compound & symmetry & functional & hole polaron binding [meV] \\
\hline
ThIrSn & F-43m & ML-DFT-r2SCAN & 3 \\
Sr4Te3Se & P-4m2 & ML-DFT-r2SCAN & 50 \\
AgMgGaSe3 & Cm & ML-DFT-r2SCAN & 35 \\
AgZnGaS3 & Cm & ML-DFT-r2SCAN & 47 \\
Zn4Ta6O19 & I23 & ML-DFT-r2SCAN & 320 \\
Ti2N2S & P63/mmc & ML-DFT-r2SCAN & 36 \\
PtSb2S6 & C2 & ML-r²SCAN+rVV10 and r²SCAN & 17 \\
Sm3Si6AsHN13 & P-1 & ML-DFT-r2SCAN & 177 \\